Approximate values from a learned model for known or invented materials (not first-principles results).

1. NaLi<sub>2</sub>AgF<sub>8</sub> (space group Cc, no. 9): ML-r²SCAN hole effective mass m<sub>p</sub>* 9.8 m_e